Values estimated by a neural network for known or invented materials:

With ML-DFT (r2SCAN), we obtain for intermetallic Sc20Ir3Pt16Rh (01-12) (P3m1) a workfunction of 3.75 eV.
Calculations on a (001) slab of nickel aluminum phosphide Ni7AlP (Pmmm) with ML-DFT (r2SCAN) yield a workfunction of 5.00 eV.
Calculations on Fe7GaIn3Sc12Zn (131) (Cmmm) with ML-DFT (r2SCAN) yield a workfunction of 3.72 eV.
Calculations on intermetallic Al2Ir2Hg (11-20) (P-3m1) with ML-DFT (r2SCAN) yield a workfunction of 4.77 eV.
With ML-DFT (r2SCAN), we obtain for a (112) slab of rhodium silicide Rh2Si (Pnma) a workfunction of 4.83 eV.
With ML-r2SCAN+rVV10, we obtain for the (001) surface of Bi4Cu8O4S7 (P2/m) a workfunction of 5.86 eV.
With ML-DFT (r2SCAN), we obtain for BaGa2LaSi2Sr (10-11) (R3m) a workfunction of 2.68 eV.
Calculations on the (111) surface of Ti2CoB2 (Ia-3) with ML-DFT (r2SCAN) yield a workfunction of 4.31 eV.